Within ML-r²SCAN+rVV10, C8H6Cl2O4 in P21/c is found to have a m_h of 4.9 m0. C8H10 in P21/c was studied in ML-r²SCAN+rVV10, where its m_h equals 4.2 m0.